Estimates only: a machine-learned model predicted what each named method would give, and no value below is a calculation or measurement. Some random noise has been added.

The ML-r2SCAN meta-GGA result for the interfacial dopant segregation energy of Zn occupying one Si site at the boundary between SiGe (110) and a film of HfIr3 (remark: an idealized interface) is -1.0 eV.
In this work, the association energy (> 0 is attractive) for neutral pair from neutral constituents for the Sb_{Ge}–Al_{Ge} complex in Ge at the ML-HSE06 hybrid DFT level is 1.5 eV.
Density functional theory with ML-HSE06 hybrid DFT puts the binding energy E_b for neutral pair from neutral constituents (positive = bound) for a complex of Na substituting for Ge and Sn substituting for Si (NaGe–SnSi) in zinc blende Si0.5Ge0.5 (ordered alloy structure) at 1.4 eV.
Applied to a layer of Au (001) on a substrate of MnP-structured NiSi (011) with 1.3e15 atoms/cm² of P sandwiched between them (remark: this method has passed no lab check, and failed one on pairs that react), ML-r2SCAN+rVV10 gives the relaxed adhesion energy (work per area to split the interface, minimized over which surface keeps the impurity) as 1.6 J/m2.
Applied to a single Ru interstitial sitting between the Sc5Si3 (Mn5Si3 type) film and the Si (111) surface (remark: an idealized interface), ML-r2SCAN meta-GGA gives the segregation energy (best interface site versus semiconductor bulk, negative values favour pile-up) as -3.11 eV.
Entry for interstitial Nb located at the Si (100)/ZrMo2 boundary (remark: an idealized interface): ML-r2SCAN meta-GGA interface segregation energy (referenced to the dopant inside the semiconductor, negative if the best interface site attracts it) = about -2.8 eV.
Within ML-r2SCAN+rVV10, the work of separation for an interface holding 8.4 atoms of H per square nanometre between Cd (0001) and rock salt-structured HfC (001) (remark: this method has passed no lab check, and failed one on pairs that react) comes to 0.5 J/m2.
The value we adopt for the ML-r2SCAN meta-GGA best-site segregation energy of Te at a site normally held by Si at the buried interface of Cr-covered Si (111) (remark: an idealized interface) is -1.9 eV.
Entry for In (101) bonded to TaN-terminated ε-Fe2N-structured Ta2N (11-21) with O at 5.9 atoms per nm² in between (remark: not checked against measurements): ML-r2SCAN meta-GGA work of separation after relaxation = 0.7 J/m2.
Using ML-r2SCAN+rVV10, we find that the relaxed work of separation for Tl (0001)/ζ-Fe2N-structured Mo2C (110) with Cl at a dose of 2.5e14 cm^-2 between film and substrate (remark: this method has passed no lab check, and failed one on pairs that react) is 1.2 J/m2.
The entry for the vacancy-dopant cluster Zn2BV in diamond-cubic Ge (Fd-3m) records the ML-HSE06 hybrid DFT full dissociation energy (cost of separating the cluster into a vacancy and individual dopants, all neutral) as 2.4 eV.
Checked the ML-r2SCAN+rVV10 work of adhesion (energy per area to part the interface into relaxed surfaces, leaving the impurity where the energy is lower) for the Sn (100)/wolframite-structured ZnWO4 (010) stack with Cl at an areal density of 9.9 nm^-2 between the layers (remark: this method failed a lab check: a work of adhesion's change between two substrates) and got about 0.5 J/m2.
